To the reader: each result here is what a machine-learned model estimates the named functional would give, not a calculation or measurement. Some random noise has been added.

In estimated r2SCAN+rVV10, the impurity-modified work of separation associated with an overlayer of Ni(001) on MgTiO3(10-14) (ilmenite structure) with a sheet density of 1.1e15 S atoms per cm² at the buried interface (remark: this method failed a lab check: a work of adhesion's change between two substrates) is 0.3 J/m².
Method: estimated r2SCAN; property: relaxed separation work (lower of the values for leaving the impurity on the film or on the substrate); structure: an interface holding 5.7 atoms/nm² of F between Pt(001) and α-cristobalite-type SiO2(101) (remark: not checked against measurements); value: about 0.01 J/m2.
Estimated r2SCAN+rVV10 | the Rh(111)/Sr2TiO4(001) (K2NiF4 structure) boundary decorated with 10.7 atoms of H per square nanometre (remark: this method failed a lab check: a work of adhesion's change between two substrates) | separation energy per unit area (after relaxation, impurity kept on the side that minimizes the energy) | 1.04 J/m2
Here the relaxed interfacial work of separation for a film of Ru(0001) on HfO2(001) (baddeleyite structure) with an amount of H equivalent to 0.54 ML at the interface (remark: this method failed a lab check: a work of adhesion's change between two substrates) is given by estimated r2SCAN+rVV10 as 1.2 J/m².
Here the separation energy per unit area (after relaxation, impurity kept on the side that minimizes the energy) for Pd(001) on RuO2(110) (rutile structure) with S at a dose of 1.1e15 cm^-2 where the two meet (remark: not checked against measurements) is given by estimated r2SCAN as about 0.4 J/m².
